ML estimates for materials that may not exist (not simulated directly).

With ML-HSE06, we obtain for amorphous Sb31Al13Si45Te11 (remark: a learned potential made the glass) an estimated gap without tail states of 1.7 eV.
Calculations on the HfO2–LaTi interface with ML-r2SCAN (remark: a learned potential made the glass; this method failed a lab check) yield an effective work function of 3.3 eV.
Calculations on the TiSi/4H-SiC(000-1) contact with ML-r²SCAN with HSE06 band edges (remark: this method failed a lab check) yield an electron barrier of 1.2 eV.
Calculations on Sr2Si5N8 [I4_122, #98] with ML-r2SCAN yield a formation energy of -1.4 eV/atom.
Calculations on F_In in In2NaF7 [Cmmm, #65] with ML-r²SCAN with HSE06 band edges (remark: further charges may be stable) yield a transition level above valence band (0/-1) of 3.0 eV.
With ML-r2SCAN, we obtain for Mg5Ca7Si8O28 [P1, #1] a static dielectric constant of 9.
With ML-HSE06 + spin-orbit coupling, we obtain for a ZnSe/InxGa1−xP (x = 0.1875) heterostructure on a (001) GaAs substrate (remark: this method failed a lab check) a hole barrier from the first layer into the second of -0.5 eV.
With ML-r²SCAN+rVV10 with HSE06 band edges, we obtain for Cc Cu2GeS3(010) on Immm RbO(011), fit 3 a valence offset (film less substrate) of -0.1 eV.
Calculations on an Al0.1875Ga0.8125As0.75P0.25/GaP heterostructure on a (001) GaAs substrate with ML-HSE06 + spin-orbit coupling (remark: this method failed a lab check) yield an electron barrier from the first layer into the second of -0.2 eV.
Calculations on glassy Al28.1Ti6.8Si3O62 with ML-r2SCAN (remark: a learned potential made the glass) yield a static dielectric constant of 10.
Calculations on amorphous Sb42Ge17S41 with ML-r²SCAN+rVV10 (remark: a learned potential made the glass) yield a formation energy of -0.1 eV/atom.
With ML-r²SCAN on a learned potential's paths, we obtain for V_Au migration in InAu [P6_3/mmc, #194] (path: the easiest) a migration barrier of 0.8 eV.
Calculations on Rb2GeF6 (0 1 2) [Immm, #71] with an ML model of the study of adsorption in HSE06+D4 (starting from r²SCAN's structures) yield an adsorption energy of CO by HSE06+D4 of -0.2 eV.
Calculations on amorphous Si6Te41S53 with ML-r²SCAN+rVV10 (remark: a learned potential made the glass) yield a density of 3.9 g/cm³.
With ML-r2SCAN, we obtain for Hf2Pd on GaN(10-10) an interface energy of -0.5 J/m².
With ML-r²SCAN+rVV10, we obtain for amorphous Si95H5 at 2.281 g/cm³ (remark: a learned potential made the glass) a Young's modulus of 111 GPa.
Calculations on the fcc Ac(100)/sulvanite-type Cu3VSe4(110) interface, coincidence cell 2 with ML-r²SCAN+rVV10 (remark: this method failed a lab check) yield a work of separation of 2.0 J/m².
Calculations on Nd at the Sn position in SnO2 (tin dioxide) [P42/mnm] with an ML model of the study of a defect (r²SCAN, against HSE06's band edges) (remark: further charges may be stable) yield a defect's formation energy in mid-gap, under the growth that favours it of 3.3 eV.
Calculations on amorphous Si78Zr22 oxynitride with 42% N with ML-r²SCAN+rVV10 (remark: a learned potential made the glass) yield a density of 3.3 g/cm³.
With ML-r²SCAN+rVV10, we obtain for KTl2BSe3 [P21/m] a hole mass of 0.6 m_e.
Calculations on Al3MgAc3Si2O14 [P321, #150] with ML-r2SCAN yield an estimated band gap of 5.3 eV.
With ML-r2SCAN, we obtain for Bi2Pt3K4 [P-62m, #189] a plasma frequency of 2.8 eV.
With ML-r2SCAN, we obtain for the (110) surface of Pa2Ga10CoPd [F-43m] a surface energy of 1.2 J/m2.
With ML-r2SCAN, we obtain for melt-quenched amorphous Ca4Pd (remark: a learned potential made the glass) a formation energy of -0.2 eV/atom.